Machine-learning estimates, not calculations

formula, space group, system, method, remark, result
w-aluminum nitride, -, Ta replacing Al adjacent to As replacing N, ML-predicted HSE06, -, "pairing energy (Fermi level in the middle of the gap, positive means attraction) 0.42 eV"
3C-silicon carbide, -, vacancy on the Si sublattice adjacent to Ge replacing C, ML-predicted HSE06, shallow levels aren't counted, (−/0) CTL above the VBM 1.53 eV
monoclinic IGZO, P2/m, "interstitial N adjacent to S replacing O, ordered alloy", estimated HSE06, -, "pairing energy (S_O^{0} + N_i^{+} ⇌ (S_O-N_i)^{+}, positive means attraction) 0.27 eV"
rhombohedral lanthanum aluminum oxide, -, "interstitial W (W_i) diffusion, +3 charge state", ML-r2SCAN, -, migration barrier 2.93 eV
diamond cubic Si, Fd-3m, Ge on Si's site next to interstitial Mn, ML-estimated HSE06, -, "pairing energy (neutral defects, positive means attraction) 0.02 eV"
theta-aluminium oxide, C2/m, interstitial H adjacent to interstitial Fe, ML-HSE06, shallow levels aren't counted, (−/0) CTL above the VBM 5.34 eV
cubic magnesia, Fm-3m, Sn replacing Mg adjacent to La replacing Mg, ML-HSE06, shallow levels aren't counted, (+/3+) CTL above the VBM 4.06 eV
bromellite (beryllia), -, interstitial F adjacent to Ca replacing Be, estimated HSE06, -, "pairing energy (neutral defects, positive means attraction) 1 eV"
monoclinic hafnium dioxide, P2_1/c, Sr replacing Hf adjacent to Al replacing Hf, surrogate HSE06, shallow levels aren't counted, (3−/−) CTL above the VBM 1.98 eV
zinc-blende Si0.5Ge0.5, -, "Sn replacing Si adjacent to As replacing Si, ordered alloy", ML-predicted HSE06, -, "pairing energy (Fermi level at the valence band maximum, positive means attraction) 0.01 eV"
monoclinic gallia, -, O self-interstitial adjacent to N replacing O, surrogate HSE06, shallow levels aren't counted, (−/0) CTL above the VBM 2.54 eV
CoSi2, Fm-3m, "Mn migration by the vacancy mechanism, fluorite-type, on Si's site, paired with a vacancy of Si", ML-r2SCAN, -, migration barrier 1.82 eV
HfZrO4, Pc, "Ca on Hf's site next to interstitial N, an ordered alloy", ML-predicted HSE06, -, "pairing energy (Ca_Hf^{0} + N_i^{2+} ⇌ (Ca_Hf-N_i)^{2+}, positive means attraction) 1.61 eV"
Si2N2O, Cmc21, Mg on Si's site next to Se on O's site, estimated HSE06, -, "pairing energy (Mg_Si^{2-} + Se_O^{0} ⇌ (Mg_Si-Se_O)^{2-}, positive means attraction) 0.3 eV"
rutile (titania), -, Te replacing O adjacent to Hf replacing Ti, surrogate HSE06, shallow levels aren't counted, (4+/6+) CTL below the CBM 2.55 eV
zinc-blende ZnS, F-43m, interstitial N adjacent to Be replacing Zn, surrogate HSE06, shallow levels aren't counted, (+/2+) CTL above the VBM 0.29 eV